According to ML-DFT-r2SCAN, Tl3CF5 (C2/c) has an elastic stiffness C66 of 8.4 GPa.

At the ML-DFT-r2SCAN level, bismuth yttrium selenide (Bi5Y3Se12) (I2_12_12_1) shows an elastic stiffness C66 of 23.3 GPa.

According to ML-DFT-r2SCAN, Tm2Al3Si4 (Cmce) has an elastic stiffness C66 of 53.4 GPa.

At the ML-DFT-r2SCAN level, intermetallic La4YAg5 (P4/mmm) shows an elastic stiffness C66 of 25.4 GPa.

According to ML-DFT-r2SCAN, tantalum gallium germanide (TaGa2Ge2) (Pnma) has an elastic stiffness C66 of 61.7 GPa.

According to ML-DFT-r2SCAN, strontium nickel rhodium arsenide (SrNiRhAs2) (P4/nmm) has an elastic stiffness C66 of 45.6 GPa.

At the ML-DFT-r2SCAN level, nickel orthotitanate (Ni2TiO4) (P4_322) shows an elastic stiffness C66 of 58.3 GPa.

At the ML-r2SCAN+U level, CoO9Se3Sr2 (P-1) shows an elastic stiffness C66 of 23.4 GPa.

At the ML-DFT-r2SCAN level, SiScGe (I4/mmm) shows an elastic stiffness C66 of 95.1 GPa.

At the ML-DFT-r2SCAN level, rubidium thallium oxide (Rb3TlO3) (P2_1/c) shows an elastic stiffness C66 of 13.1 GPa.

According to ML-DFT-r2SCAN, C2CuO6Pb (P-1) has an elastic stiffness C66 of 35.8 GPa.

At the ML-DFT-r2SCAN level, Ni11OsP4 (P1) shows an elastic stiffness C66 of 75.8 GPa.

According to ML-DFT-r2SCAN, SrIrSi (Pnma) has an elastic stiffness C66 of 44.1 GPa.

At the ML-r2SCAN+U level, Ti6V2CrAgO17 (P21/m) shows an elastic stiffness C66 of 66.9 GPa.

At the ML-r2SCAN+rVV10 level, C18H12N2S2 (C2) shows an elastic stiffness C66 of 4.3 GPa.

At the ML-DFT-r2SCAN level, RuTi2Ta4 (C2/m) shows an elastic stiffness C66 of 72.5 GPa.